Machine-learning estimates for real and hypothetical materials (not simulated directly):

ML-r2SCAN+rVV10 run on rhombohedral Sc(HCO2)3 (scandium formate) (R-3c, rhombohedral) finished: hole effective mass = 3.5 m_e
ML-DFT (r2SCAN) run on monoclinic Pd5Se4 (P2_1/c, monoclinic) finished: compression modulus = 106 GPa